Surrogate-model predictions

Calculations on La on Ga's site next to a vacancy of O in β-Ga2O3 with ML-predicted HSE06 (remark: shallow levels aren't counted) yield a (+2/0) level measured from the valence band maximum of 3.02 eV.

With ML-predicted HSE06, we obtain for interstitial C next to interstitial Li in monoclinic HfO2 a pair binding energy for a Fermi level at the conduction band's bottom of 1.18 eV.

With surrogate HSE06, we obtain for a substitutional Nb impurity at the Al site adjacent to vanadium at an interstitial site in AlN (aluminium nitride) an association energy for neutral defects (isolated defects minus complex) of 1.46 eV.

Calculations on Cl at an O site paired with an extra, interstitial N atom in monoclinic ZrO2 with ML-estimated HSE06 yield a binding energy of the pair in charge state 0 of 0.48 eV.

With ML-HSE06, we obtain for a complex of W in place of one B atom and an extra, interstitial Mn atom in h-BN a complex binding energy for total charge 0 of 2.54 eV.

With surrogate HSE06, we obtain for a nearest-neighbor pair of interstitial H and interstitial Fe in silicon an equilibrium binding energy at mid-gap of 1.07 eV.

Calculations on the Mn interstitial adjacent to Hf at a site normally held by Ga in hexagonal GaN with ML-predicted HSE06 yield a E_B (neutral) of 0.34 eV.

With estimated HSE06, we obtain for gallium in place of one zinc atom paired with a Sc_Zn substitution in crystalline InGaZnO4, with Ga and Zn ordered in rows a binding energy (Fermi level at the valence band's top) of -0.31 eV.

Calculations on the first-neighbour pair formed by one Ga atom in place of a host B atom and one Ca atom in place of a host B atom in cubic BAs (F-43m) with ML-predicted HSE06 (remark: shallow levels aren't counted) yield a E(0/-1) − E_VBM of 0.64 eV.

With ML-predicted HSE06, we obtain for the nearest-neighbour pair of the N monovacancy and substitutional Ga on the Si site in β-Si3N4 (P63/m) a complex binding energy with E_F at mid-gap of 1.72 eV.

Calculations on the C interstitial in the first coordination shell of Se substituting for Si in 4H-SiC with ML-predicted HSE06 yield a binding energy (attraction positive) for Se_Si(+1) + C_i(0) → Se_Si–C_i(+1) of 1.59 eV.

With ML-predicted HSE06, we obtain for interstitial H next to interstitial Zn in wurtzite ZnO a neutral binding energy of -0.23 eV.

Calculations on the first-neighbour pair formed by the Li_Mo substitutional defect and a single Co interstitial in 2H-MoS2 with surrogate HSE06 (remark: shallow levels aren't counted) yield a transition level for -1/-2 relative to the VBM of 0.64 eV.

Calculations on a complex of a Fe interstitial and a Mn interstitial in ZB InP with estimated HSE06 yield a charge-neutral pair binding energy of 0.4 eV.

Calculations on an As vacancy next to a Ni atom at an interstitial site in zinc-blende AlAs with estimated HSE06 yield a binding energy with pair and constituents neutral of 1.19 eV.

With ML-HSE06, we obtain for the B_Si-O_i complex in α-quartz SiO2 a E_B (neutral) of 1.99 eV.